Properties predicted by machine learning for materials that may not exist.

Y$_{2}$NiGa in No. 123, one nickel and one yttrium atom with their lattice sites swapped, charge: 0 by ML-r²SCAN -> antisite pair formation energy (nearby sites) 2.88 eV
ordered CsK$_{2}$HgBr$_{2.5}$Cl$_{2.5}$ in No. 2 by ML-r²SCAN+rVV10 -> m$_{h}$* 6.2 m0
Fd$\bar{3}$m Si(100)/P6$_{3}$mc ZnO(10$\bar{1}$0) heterointerface by ML-r²SCAN+rVV10 with HSE06 band edges -> hole barrier from Si into ZnO 2.37 eV
BaIn$_{2}$As$_{2}$ in No. 10 by ML-r²SCAN+rVV10 -> m$_{h}$* 0.38 m0
Ag2PuN2 in R-3m by ML-GW (G₀W₀@HSE06) -> predicted band gap 0.89 eV
Zr$_{2}$CrIr$_{2}$CuGa$_{2}$ in No. 129 by ML-r²SCAN -> predicted band gap 0.00 eV
CaAg on H-terminated diamond(001) by ML-r²SCAN with HSE06 band edges (remark: this method failed a lab check) -> n-type Schottky barrier height 3.44 eV
amorphous SiO$_{2}$/HfO$_{2}$ interface modified by a layer of terbium oxide by ML-r²SCAN (remark: a learned potential made the glass; this method failed a lab check; the HfO2 is largely crystalline) -> V$_{t}$ shift -0.410 V